| Compound | Symmetry | System | Method | Defect formation energy [eV] |
|---|---|---|---|---|
| GaPtCa2 | No. 160 | V_Ca^0 center, μ_Ca at the Ca-rich limit | ML-r2SCAN | 2.12 |
| NbCsRb2Te4 | No. 70 | V_Cs^0 center, μ_Cs at the Cs-rich limit | ML-r²SCAN+rVV10 | 3.59 |
| ScGa(PO4)2 | C2/m | neutral O vacancy, O-rich | ML-HSE06 | 4.31 |
| Al24In7LuP32 | No. 215 | V_In^0 center, μ_In at the In-rich limit | ML-r²SCAN+rVV10 | 4.71 |
| MoLa6O12 | No. 148 | V_O^0 center, μ_O at the O-rich limit | ML-r2SCAN | 4.58 |
| AlAgY | No. 194 | V_Al^0 center, μ_Al at the Al-rich limit | ML-r2SCAN | 1.67 |
| Rh2Ni2Zn15Nd2 | No. 25 | V_Ni^0 center, μ_Ni at the Ni-rich limit | ML-r2SCAN | 1.08 |
| CaGe4O9 | No. 150 | V_O^0 center, μ_O at the O-rich limit | ML-r2SCAN | 3.37 |
| Li2SrGeS4 | No. 121 | V_Sr^0 center, μ_Sr at the Sr-rich limit | ML-r2SCAN | 7.91 |
| LaSc5Ru3C | R-3m | neutral C vacancy, C-rich | ML-r2SCAN | 0.88 |
| MgGa4 | P4/mbm | neutral Ga vacancy, Ga-rich | ML-r2SCAN | 0.09 |
| Nb3Mg3Pt2 | P4/mmm | neutral Mg vacancy, Mg-rich | ML-r2SCAN | 1.74 |
| Sc4AuSe3 | No. 13 | V_Se^0 center, μ_Se at the Se-rich limit | ML-r²SCAN+rVV10 | 4.44 |
| YAlB2O6 | C2/c | neutral O vacancy, O-rich | ML-r2SCAN | 6.56 |
| V5CaN6 | No. 12 | Vac_Ca^0 center, μ_Ca at the Ca-rich limit | ML-r2SCAN | 2.54 |
| CaO2 | No. 62 | V_O^0 center, μ_O at the O-rich limit | ML-r2SCAN | 0.41 |
| AcLaTl2S4 | No. 10 | V_Tl^0 center, μ_Tl at the Tl-rich limit | ML-r²SCAN+rVV10 | 1.70 |
| GaMgSbTe | No. 160 | V_Te^0 center, μ_Te at the Te-rich limit | ML-r²SCAN+rVV10 | 3.26 |
| Ti3Zr3N4 | No. 217 | V_N^0 center, μ_N at the N-rich limit | ML-r2SCAN | 3.94 |
| Rb2Cs2Te3As2Se3 | No. 14 | V_As^0 center, μ_As at the As-rich limit | ML-r²SCAN+rVV10 | 1.33 |
| Ge2SiSe6 | Ibam | neutral Si vacancy, Si-rich | ML-r²SCAN+rVV10 | 2.82 |
| MgS3Rh4 | No. 139 | V_S^0 center, μ_S at the S-rich limit | ML-r2SCAN | 2.72 |
| AlZrPd2 | No. 166 | V_Zr^0 center, μ_Zr at the Zr-rich limit | ML-r2SCAN | 2.31 |
| Ta2IrO7 | No. 14 | V_O^0 center, μ_O at the O-rich limit | ML-r2SCAN | 3.50 |